Values estimated by a neural network for real and hypothetical materials (not simulated directly):

According to ML-HSE06 with spin–orbit coupling, the InAsP (P content 68.75%)/AlAs heterojunction, (001) orientation, at the in-plane lattice constant of Al₀.₁₂₅Ga₀.₈₇₅As (remark: this method failed a lab check) has a valence band lineup (InAs₀.₃₁₂₅P₀.₆₈₇₅ measured from AlAs) of 0.49 eV. According to ML-r²SCAN, DyV₄Fe₂Co₃W in Pmmm has a formation energy of -0.05 eV atom⁻¹. According to ML-r²SCAN+rVV10, Pt (001)/rock salt-type LiCl (001) (remark: this method failed a lab check) has a work of separation of 0.57 J/m². At the ML-r²SCAN level, Pt2InMg2 in R3 shows an estimated electronic band gap of 0.00 eV. According to ML-r²SCAN+rVV10 with HSE06 band edges, Sn on the In site (Sn_In) in Ba₄In₂Te₂Se₅ in P4/mbm (remark: further charges may be stable) has a (+1/0) thermodynamic transition level above the valence band edge of 1.49 eV. At the ML-r²SCAN level, the K₄Te₂S₃O₃(010) surface in P-1 shows a VBM depth below vacuum of 4.67 eV. According to ML-r²SCAN, VPd3 on BP(001) has an interfacial energy γ of 0.89 J/m². At the ML-r²SCAN+rVV10 with HSE06 band edges level, Zr(0001) on CaWO4(001) (scheelite structure) shows a Schottky barrier to the conduction band of 1.03 eV. At the ML-r²SCAN with HSE06 band edges level, Er on the Ti site (Er_Ti) in TiO₂ in Pbcn (remark: further charges may be stable; 4f levels left out) shows a (+1/0) thermodynamic transition level above the valence band edge of 0.37 eV. At the ML-r²SCAN+rVV10 with HSE06 band edges level, interstitial O in Cs2Li3TlO3 in P1 (remark: further charges may be stable) shows a (0/-1) thermodynamic transition level above the valence band edge of 1.43 eV. According to ML-r²SCAN+rVV10, P-3m1 TiSe2(0001) on I41/a SrMoO4(101) (remark: this method failed a lab check) has a work of separation of 0.30 J/m². At the ML-r²SCAN+rVV10 with HSE06 band edges level, a Cs₂PtCl₆ (111) (Fm-3m)/MgCl₂ (0001) (P-3m1) stack shows a valence band lineup (Cs₂PtCl₆ measured from MgCl₂) of 1.55 eV. At the ML-r²SCAN level, a Sb₃Hf/Al₂O₃ stack (remark: a learned potential made the glass) shows an unrelaxed work of adhesion of 0.57 J/m². According to ML-r²SCAN, silicon dissolved at low concentration in Au has an enthalpy of solution from the pure element of 0.98 eV. At the ML-r²SCAN with hybrid band edges level, the Zr₂Ta₂O₉/Si heterojunction (remark: a learned potential made the glass; this method failed a lab check) shows a conduction band offset (barrier for electrons) of 0.82 eV. According to ML-r²SCAN, the Li₃VO₃S(01-12) surface in R3c has a surface energy γ of 0.45 J/m².